Machine-learning estimates, not calculations

Within ML-estimated DFT-HSE06, a substitutional Ag atom neighboring an interstitial Mn atom in Si is found to have a binding energy (positive if they attract) (Fermi level at the conduction band's bottom) of 1.82 eV. Within estimated DFT-HSE06, a N-on-O substitution neighboring an interstitial N atom in baddeleyite-type HfO₂ is found to have a binding energy (positive if they attract) (between neutral defects) of 2.47 eV. Within ML-estimated DFT-HSE06, an As-on-O substitution neighboring an interstitial Cr atom in α-quartz SiO₂ is found to have a binding energy (positive if they attract) (As_O(0) + Cr_i(+1) → As_O–Cr_i(+1)) of 2.57 eV. Within ML-predicted DFT-HSE06, an interstitial H atom neighboring an interstitial N atom in cubic In₂O₃ is found to have a binding energy (positive if they attract) (H_i(+1) + N_i(+1) → H_i–N_i(+2)) of 0.08 eV. Within surrogate DFT-HSE06, a Ba-on-Sn substitution neighboring a Ga-on-Sn substitution in cassiterite (SnO₂) (remark: shallow levels aren't counted) is found to have a transition level below conduction band (-1/-2) of 1.19 eV. A Na-on-Zn substitution neighboring an interstitial Fe atom in zinc oxide ZnO was studied in ML-predicted DFT-HSE06, where its binding energy (positive if they attract) (Na_Zn(-1) + Fe_i(+3) → Na_Zn–Fe_i(+2)) equals 2.02 eV. Vanadium migration by the interstitial mechanism in Ga2O3 [C2/m] (β-phase, charge +5) was studied in ML-estimated DFT-r2SCAN, where its migration barrier equals 1.1 eV. Within ML-predicted DFT-HSE06, a Zn-on-Si substitution neighboring an interstitial F atom in 4H-SiC (remark: shallow levels aren't counted) is found to have a transition level above valence band (0/-1) of 0.75 eV. Interstitial Nb diffusion in ordered In₀.₅Ga₀.₅As [P4̄m2] (ordered zinc-blende, 3+ charge state) was studied in ML-predicted DFT-r2SCAN, where its migration barrier equals 1.18 eV. A C-on-N substitution neighboring a Hf-on-B substitution in h-BN was studied in ML-predicted DFT-HSE06 (remark: shallow levels aren't counted), where its transition level above valence band (0/-1) equals 5.29 eV. Ca on Al's site next to S on O's site in α-Al2O3 [R-3c] was studied in ML-DFT-HSE06 (remark: shallow levels aren't counted), where its transition level above valence band (+1/0) equals 2.27 eV. Within ML-predicted DFT-HSE06, a F-on-P substitution neighboring an O-on-P substitution in gallium phosphide GaP is found to have a binding energy (positive if they attract) (F_P(0) + O_P(-1) → F_P–O_P(-1)) of 0.86 eV. Within estimated DFT-HSE06, a Cu-on-Sc substitution neighboring a Ta-on-Sc substitution in cubic Sc₂O₃ is found to have a binding energy (positive if they attract) (Cu_Sc(0) + Ta_Sc(+2) → Cu_Sc–Ta_Sc(+2)) of 0.37 eV. A Ti-on-Ga substitution neighboring a Zn-on-Ga substitution in gallium nitride GaN was studied in ML-estimated DFT-HSE06, where its binding energy (positive if they attract) (Ti_Ga(+1) + Zn_Ga(-1) → Ti_Ga–Zn_Ga(0)) equals 0.62 eV. A Nb-on-Al substitution neighboring a P-on-Al substitution in aluminum nitride AlN was studied in ML-predicted DFT-HSE06 (remark: shallow levels aren't counted), where its transition level below conduction band (+3/+2) equals 2.97 eV. Within surrogate DFT-HSE06, a Be-on-Hf substitution neighboring a Lu-on-Zr substitution in ordered Hf₀.₅Zr₀.₅O₂ [Pc] (ordered alloy phase) is found to have a binding energy (positive if they attract) (Be_Hf(+1) + Lu_Zr(-1) → Be_Hf–Lu_Zr(0)) of 1.09 eV. A B-on-Si substitution neighboring an interstitial Li atom in zinc-blende Si₀.₅Ge₀.₅ (ordered alloy phase) was studied in ML-estimated DFT-HSE06, where its binding energy (positive if they attract) (Fermi level at mid-gap) equals 0.36 eV. A S-on-O substitution neighboring a Sc-on-Zn substitution in indium gallium zinc oxide InGaZnO₄ [P2/m] (ordered alloy phase) was studied in estimated DFT-HSE06, where its binding energy (positive if they attract) (S_O(+4) + Sc_Zn(+1) → S_O–Sc_Zn(+5)) equals -1.37 eV. Within surrogate DFT-HSE06, a Cl-on-Te substitution neighboring a Mg-on-Cd substitution in cadmium telluride CdTe is found to have a binding energy (positive if they attract) (Cl_Te(+1) + Mg_Cd(0) → Cl_Te–Mg_Cd(+1)) of 0.24 eV. Within ML-predicted DFT-HSE06, B migration by the interstitial mechanism in GeO2 [P3121] (α-quartz, charge +1) is found to have a migration barrier of 1.52 eV. An interstitial K atom neighboring an interstitial Na atom in baddeleyite (ZrO₂) was studied in ML-predicted DFT-HSE06 (remark: shallow levels aren't counted), where its transition level above valence band (+2/0) equals 4.84 eV. Cu on Ga's site next to Mg on Ga's site in zinc-blende GaAs [F-43m] was studied in ML-DFT-HSE06, where its binding energy (positive if they attract) (Cu_Ga(0) + Mg_Ga(-1) → Cu_Ga–Mg_Ga(-1)) equals 0.07 eV. Within ML-estimated DFT-HSE06, a F-on-O substitution neighboring an I-on-O substitution in magnesium oxide MgO (remark: shallow levels aren't counted) is found to have a transition level above valence band (+2/0) of 5.69 eV. A Ga-on-Al substitution neighboring a Hf-on-Al substitution in aluminum arsenide AlAs was studied in surrogate DFT-HSE06, where its binding energy (positive if they attract) (Ga_Al(0) + Hf_Al(+1) → Ga_Al–Hf_Al(+1)) equals 0.04 eV.